Calculated results with some random noise added

approximate HSE06 gives a Mg atom occupying a Hf site paired with a F_i interstitial in monoclinic HfO2 (P21/c) (remark: Mg_Hf–F_i(-1) can rearrange into a lower defect; Mg_Hf–F_i can rearrange into a lower defect) a transition level above valence band (-1/-3) of 2.34 eV.
approximate HSE06 gives Si on C's site next to interstitial C in 4H-SiC (remark: Si_C–C_i(+2) has rearranged away from the named sites) an energy gain upon Si_C(0) + C_i(+2) → Si_C–C_i(+2) of 3.39 eV.
approximate HSE06 gives Ta interstitial with charge +1 in Ge (diamond-cubic, unpaired electrons: 2) a migration enthalpy (in all three dimensions) of 1.27 eV.
approximate HSE06 predicts that Zn on the Sn site next to Zn in place of one Sn atom in rutile SnO2 (remark: the host may rearrange around Zn_Sn–Zn_Sn(0)) has an energy released by the reaction Zn_Sn(0) + Zn_Sn(0) → Zn_Sn–Zn_Sn(0) of 2.13 eV.
approximate r2SCAN gives the interstitial O atom carrying total charge 0 in SiGe, ordered as zinc blende (the real alloy is random) (remark: The final single points moved r2SCAN's barrier by -0.16 eV, so it depends on the k-points, or on which electronic state a run finds) a kinetic barrier to long-range diffusion (in all three dimensions) of 1.57 eV.
approximate HSE06 predicts that the Ca_Al-Cl_O complex in α-Al2O3 (remark: the host may rearrange around Cl_O(-1)) has a binding energy at E_F = the conduction band's bottom of 0.33 eV.
approximate HSE06 gives Cl_i [+1] in AlN (wurtzite) a migration energy (in all three dimensions) of 1.13 eV.
approximate HSE06 gives a complex of As in place of one Si atom and an As_Si substitution in silicon a thermodynamic charge transition level (+2/+1) from the valence band of 0.1 eV.
approximate HSE06 predicts that zinc on the gallium site beside calcium substituting for gallium in hexagonal GaN has a transition level for -1/-2 relative to the VBM of 1.08 eV.
approximate HSE06 predicts that Zn in place of one In atom in bixbyite In2O3 (Ia-3) (remark: the host may rearrange around Zn_In(+1)) has a transition level above valence band (+1/0) of 0.28 eV.
approximate HSE06 predicts that Se on the S site beside O at a S site in molybdenite (MoS2) (P63/mmc) has a charge-neutral pair binding energy of -0.12 eV.
approximate HSE06 gives a zirconium atom occupying a silicon site in β-Si3N4 a 0/-1 thermodynamic level (from VBM) of 4.9 eV.
approximate HSE06 predicts that substitutional Si on the B site adjacent to a vacant B site in h-BN (remark: Si_B–v_B(-3) may not be converged; Si_B–v_B(-4) may not be converged; at or just beyond a band edge in HSE06) has a -3/-4 ionization level above the VBM of 5.57 eV.
approximate HSE06 predicts that the cadmium vacancy beside substitutional phosphorus on the tellurium sublattice in zinc-blende CdTe (remark: the host may rearrange around P_Te–v_Cd(-1); P_Te–v_Cd can rearrange into a lower defect) has a ε(-1/-2) − E_V of 0.76 eV.
approximate HSE06 gives the 1NN complex of Ge occupying one La site with the Ge_La substitutional defect in hexagonal La2O3 (P-3m1) a binding energy (positive if they attract) (Ge_La(+1) + Ge_La(+1) → Ge_La–Ge_La(+2)) of -0.15 eV.
approximate r2SCAN predicts that interstitially diffusing Ca in charge state +2 in SiO2 (α-quartz) has a rate-limiting migration barrier (along [0 0 1]) of 0.18 eV.